Estimates, from a fitted model

Columns: ML-estimated longitudinal sound speed [km/s]; ML-estimated Debye temperature [kelvin]; ML-estimated formation enthalpy [eV/at.]
Ba0.92Ni4Sb9.58Sn2.42 | 4.2, 251, -0.31
Zr1.02C0.49Ge0.48Cd0.0095Mg0.0005 | 6.3, 471, -0.94
Na7NbN4 | 5.7, 424, -0.49